crystal	space group	method	remark	result
monolayer GaSe on a ZrN(100) electrode	-	ML-r2SCAN+rVV10 with HSE06 band edges	this method failed a lab check	electron injection barrier 0.47 eV
Fm-3m NaCl(110) on Fm-3m MgSe(100)	-	ML-r2SCAN+rVV10 with HSE06 band edges	-	valence-band offset (film minus the substrate) -3.18 eV
Ta3B4/β-Ga2O3(-201) stack	-	ML-r2SCAN with HSE06 band edges	this method failed a lab check	electron injection barrier -0.02 eV
ScAl2V2Ga4Rh5	F-43m, cubic	ML-DFT-r2SCAN	-	plasma frequency 1.44 eV
Te43Se29As22Ge6 glass	-	ML-r2SCAN+rVV10	a learned potential made the glass	energy of formation from the elements 0.03 eV/atom
Si0.40625Ge0.59375–Si0.5Ge0.5 heterointerface, coherently strained to (110)-oriented In0.9375Ga0.0625P	-	ML-HSE06+SOC	this method failed a lab check	conduction-band offset (second layer minus the first layer) 0.01 eV
film of PbF2(111) on Li3P(0001), coincidence cell 2	-	ML-r2SCAN+rVV10 with HSE06 band edges	-	valence-band offset (film minus the substrate) -3.42 eV
Te60Ge33Ga7 glass	-	an ML model of a learned potential	-	density ρ 5.34 g cm⁻³
LaGaO3–SrHf0.75Sn0.25O3 heterointerface, coherently strained to (001)-oriented LaScO3	-	an ML model of a dielectric-dependent hybrid+SOC	this method failed a lab check	valence-band offset (first layer minus the second layer) 0.63 eV
YCo6P4	P-6m2	ML-DFT-r2SCAN	-	E_f -0.70 eV/atom
Zn0.25Mg0.75Se–InAs0.625P0.375 heterointerface, coherently strained to (001)-oriented InP	-	ML-HSE06+SOC	this method failed a lab check	conduction-band offset (second layer minus the first layer) -0.92 eV
GaAs0.6875P0.3125/Si0.5Ge0.5 on GaAs(001)	-	ML-HSE06+SOC	this method failed a lab check	valence-band offset (first layer minus the second layer) -0.27 eV